Values estimated by a neural network (not calculations).

| compound | functional | valence offset (film less substrate) [eV] |
|---|---|---|
| I4/mmm K₂HgO₂(001)/Pnma BaH₂(001) | ML-r2SCAN+rVV10 with HSE06 band edges | -0.80 |